Surrogate-model predictions

HfSiO4 (I41/amd), As on Si's site next to Si on Hf's site
functional: surrogate HSE06
remark: shallow levels aren't counted
transition level (1+/1-) above Ev: 4.24 eV

4H-silicon carbide, (Cl_{Si}–C_{Si}) defect complex
functional: ML-HSE06
remark: shallow levels aren't counted
double acceptor level (1-/2-) above Ev: 3.09 eV

baddeleyite-type hafnia, (Na_{i}–C_{O}) defect complex
functional: ML-HSE06
remark: shallow levels aren't counted
transition level (5+/2+) above Ev: 2.62 eV

zinc-blende SiGe, (Na_{i}–As_{Si}) defect complex, ordered alloy structure
functional: surrogate HSE06
remark: shallow levels aren't counted
transition level (2+/0) above Ev: 0.85 eV

wurtzite gallium(III) nitride, (Ga_{i}–Cl_{i}) defect complex
functional: surrogate HSE06
remark: shallow levels aren't counted
donor level (1+/0) above Ev: 2.5 eV

rutile SnO2 (P42/mnm), Ga on Sn's site next to interstitial Ni
functional: estimated HSE06
remark: shallow levels aren't counted
double donor level (2+/1+) above Ev: 0.54 eV

Si2N2O (Cmc21), As on N's site next to P on Si's site
functional: estimated HSE06
remark: shallow levels aren't counted
double donor level (2+/1+) above Ev: 0.26 eV

sapphire (aluminum oxide), (O_{i}–Ag_{Al}) defect complex
functional: ML-estimated HSE06
remark: shallow levels aren't counted
double donor level (2+/1+) above Ev: 0.22 eV